Learned estimates of DFT results for materials that may not exist

When cubic ordered V₂Zn₁.₅Cd₀.₅O₇(411) surface (space group Fd3̄m) is calculated with ML-r2SCAN meta-GGA, the surface energy per unit area is 0.78 J m-2.
When glassy arsenic-tellurium-selenium (15 at.% As, 54 at.% Te and 31 at.% Se) is calculated with ML-r²SCAN+rVV10 (remark: a learned potential made the glass), the mass per unit volume is 5.22 g/cm3.
We ran ML-r2SCAN meta-GGA on a V_Sr× center in cubic SrCr₂Al₂₀ (space group Fd3̄m) (Sr-rich limit) and found that its E_f is 1.89 eV.
We ran ML-r²SCAN+rVV10 with HSE06 band edges on a Sᵢ center in monoclinic MgCd₂S₃ (space group Cc) (remark: further charges may be stable) and found that its transition level ε(+1/0) measured from the VBM is 0.63 eV.
When a cubic thorium(IV) phosphide (110)/cubic silicon (100) junction, fit 3 is calculated with ML-r²SCAN+rVV10 with HSE06 band edges, the valence-band offset (film minus the substrate) is -0.12 eV.
We ran ML-r2SCAN meta-GGA on MnPdPt4As (space group P4/mmm) and found that its estimated E_g is 0.00 eV.
When trigonal TaGa₂GeRh₂(011̄3) surface (space group P3̄m1) is calculated with an ML model of the study of adsorption in HSE06+D4 (starting from r²SCAN's structures), the hydrogen adsorption energy E_ads at the HSE06-D4 level is -0.58 eV.
When the junction between InₓAl₁₋ₓP (x = 0.25) and In₀.₁₂₅Ga₀.₈₇₅As₀.₅₆₂₅P₀.₄₃₇₅, pseudomorphic on GaAs(001) is calculated with ML-HSE06 + SOC (remark: this method failed a lab check), the conduction-band offset (second layer minus the first layer) is 0.17 eV.
When tetragonal Os₂GaRh₂ (space group P4̄c2) is calculated with ML-r2SCAN meta-GGA, the estimated E_g is 0.00 eV.
We ran ML-r2SCAN meta-GGA on tetragonal La₅Co₂Ni (space group I4/mcm) and found that its E_f is -0.02 eV/atom.
We ran ML-RPBE on trigonal ordered Zr₁.₅Ti₁.₅NbN₄(112̄0) surface (space group P3) and found that its ΔE_Cl (RPBE) is -2.40 eV.
We ran ML-r2SCAN meta-GGA on amorphous Ni65Ta32Co3 (remark: a learned potential made the glass) and found that its formation energy is -0.13 eV/atom.